Rough figures, taken from calculations and perturbed at random

At the approximate HSE06 level, Ca at a site normally held by Hf with an interstitial Cu atom as its nearest neighbour in monoclinic HfO2 shows a position of the +2/+1 level above the VBM of -0.19 eV.